Surrogate-model predictions

ML-HSE predicts that the (W(Hf) + Cu(i)) complex in o-HfO2 [Pca21] has an E_b for W(Hf) (q = 0) + Cu(i) (q = +1) -> (W(Hf)–Cu(i)) (q = +1) (positive if bound) of 0.51 eV.